ML-r2SCAN+rVV10 with HSE06 band edges predicts that the Mo (110)/1L-BiOCl contact (remark: this method failed a lab check) has a Φ$_{Bn}$ of -0.4 eV.
ML-r2SCAN+rVV10 with HSE06 band edges predicts that the Pt (100)/1L-MoS$_{2}$ contact (remark: this method failed a lab check) has a Φ$_{Bn}$ of 0.9 eV.
ML-r2SCAN+rVV10 with HSE06 band edges gives the ZrC (100)/1L-MoSSe (S side down) contact (remark: this method failed a lab check) a Φ$_{Bn}$ of 0.1 eV.
ML-r2SCAN+rVV10 with HSE06 band edges predicts that the WSi$_{2}$ (110)/1L-PtSe$_{2}$ contact (remark: this method failed a lab check) has a Φ$_{Bn}$ of 0.9 eV.
ML-r2SCAN+rVV10 with HSE06 band edges gives the 1T-TaSe$_{2}$/1L-Bi$_{2}$Se$_{3}$ contact (remark: this method failed a lab check) a Φ$_{Bn}$ of -0.4 eV.
ML-r2SCAN+rVV10 with HSE06 band edges predicts that monolayer HfS2 on ZrSiSe (remark: this method failed a lab check) has a Φ$_{Bn}$ of 0.3 eV.
ML-r2SCAN+rVV10 with HSE06 band edges gives the Cd (0001)/1L-PdSe$_{2}$ contact (remark: this method failed a lab check) a Φ$_{Bn}$ of 0.6 eV.
ML-r2SCAN+rVV10 with HSE06 band edges predicts that the Ag (110)/1L-ZrSe$_{2}$ contact (remark: this method failed a lab check) has a Φ$_{Bn}$ of 0.2 eV.